Surrogate-model predictions

compound; space group; case; method; remark; result
cubic BAs; F-43m; Hf_i migration, zinc-blende, charge state +1; surrogate r2SCAN; -; migration barrier 2.15 eV
B1 MgO; -; defect pair of O-site As and O-site C; surrogate HSE06; -; E_bind (isolated defects minus complex) for As_O× + C_O•• → (As_O–C_O)•• 3.15 eV
beta-Si3N4; P63/m; defect pair of Si-site Al and Si-site Zr; estimated HSE06; shallow levels aren't counted; (0/−) level relative to the valence band maximum 0.69 eV
wurtzite GaN; P63mc; defect pair of N-site I and Ga-site Si; estimated HSE06; -; E_bind (isolated defects minus complex) for neutral pair from neutral constituents 0.29 eV
HfO2; Pca21; Al on Hf's site next to Lu on Hf's site; ML-estimated HSE06; shallow levels aren't counted; (0/2−) level relative to the valence band maximum 1.44 eV
monoclinic Ga2O3; -; defect pair of Ga-site Mg and Ga-site Mo; ML-predicted HSE06; shallow levels aren't counted; (2+/+) level relative to the valence band maximum 1.73 eV
α-quartz SiO2; -; defect pair of Si-site B and Si-site Hf; ML-estimated HSE06; -; E_bind (isolated defects minus complex) for neutral pair from neutral constituents 0.52 eV
Si-I; -; defect pair of Al at a substitutional site and Cl at a substitutional site; ML-HSE06; -; E_bind (isolated defects minus complex) for neutral pair from neutral constituents 2.47 eV
hexagonal SiC; P63mc; C-vacancy-assisted migration of C-site Mo, 4H, charge state +3; ML-r2SCAN; -; migration barrier 4.98 eV
2H-WSe2; P63/mmc; defect pair of W-site Na and an interstitial C atom; estimated HSE06; -; E_bind (isolated defects minus complex) for neutral pair from neutral constituents 3.28 eV
alpha-SnO; P4/nmm; Fe on Sn's site next to Ti on Sn's site; surrogate HSE06; -; E_bind (isolated defects minus complex) for E_F at the VBM 0.04 eV
hexagonal aluminum nitride (AlN); P63mc; N-vacancy-assisted migration of N-site P, wurtzite, charge state -1; estimated HSE06; -; migration barrier 4.94 eV
zinc blende InP; F-43m; defect pair of P-site Ga and P-site S; ML-estimated HSE06; -; E_bind (isolated defects minus complex) for neutral pair from neutral constituents 0.93 eV
theta-Al2O3; -; defect pair of Al-site Y and an interstitial Na atom; ML-estimated HSE06; -; E_bind (isolated defects minus complex) for Y_Al× + Na_i′ → (Y_Al–Na_i)′ 0.77 eV
bixbyite In2O3; Ia-3; Be on In's site next to Br on O's site; surrogate HSE06; -; E_bind (isolated defects minus complex) for E_F at the CBM 1.43 eV
2H-WS2; P63/mmc; defect pair of W-site Be and a missing S atom; ML-estimated HSE06; -; E_bind (isolated defects minus complex) for Be_W′′′ + v_S× → (Be_W–v_S)′′′ 0.56 eV